Compound & Symmetry & Method & Cohesive energy per atom [eV per atom] \\
\hline
Ca1 Ga1 Zn3 & I4mm & ML-r2SCAN & 2.20 \\
Ag2 Al1 Au5 Sc8 & C2/c & ML-r2SCAN & 4.35 \\
Ge1 Rh1 Se2 Y3 & Pmmn & ML-r2SCAN & 5.43 \\
Mn2NbY & P4/mmm & ML-r2SCAN & 4.22 \\
Au2 Ba1 Sb1 Sc1 Te3 & P$\bar{6}$m2 & ML-r²SCAN+rVV10 & 3.93 \\
ordered Cu$_8$Si$_{0.5}$Ge$_{0.5}$ & Cmcm & ML-r2SCAN & 3.97 \\
Ag3 Ba2 In1 Zn4 & P$\bar{4}$m2 & ML-r2SCAN & 2.30 \\
Bi6 O12 W1 & R$\bar{3}$ & ML-r2SCAN & 4.51 \\
Cl6 Ir1 Ni1 & P$\bar{3}$1c & ML-r²SCAN+rVV10 & 3.37 \\
B1 S6 Sc3 & Cmc2$_1$ & ML-r2SCAN & 5.28 \\
Co5 Lu2 O12 & C2/m & ML-r2SCAN & 5.37 \\
La4MnFe14Ir9 & Pm & ML-r2SCAN & 5.58 \\
Hf5Ni4 & Pnma & ML-r2SCAN & 6.02 \\
La1 Pa1 S13 Sr5 Te2 & Pm$\bar{3}$m & ML-r²SCAN+rVV10 & 4.63 \\
Er1 Na3 O8 V2 & P2$_1$/c & ML-r2SCAN & 5.60 \\
RbCeCoS3 & Cmcm & ML-r²SCAN+rVV10 & 4.78 \\